Cd3SrAg8Te8 (space group P63/m, hexagonal) by ML-r2SCAN => predicted E_gap 0.7 eV
a-Pb0.69P0.31O1.465 by ML-r²SCAN with HSE06's shift (remark: a learned potential made the glass; this method failed a lab check) => predicted Tauc gap 3.5 eV
K15BaO(CN2)7(OH) (space group Cm, monoclinic) by ML-r²SCAN+rVV10 => modulus of elasticity in shear 13 GPa
Ca2MgAs2 (space group Cmc21, orthorhombic), vanadium at the Ca position, at the chemical potential limit most favorable to the defect by ML-r²SCAN+rVV10 with HSE06 band edges (remark: further charges may be stable) => formation energy (E_F = E_g/2) 1.3 eV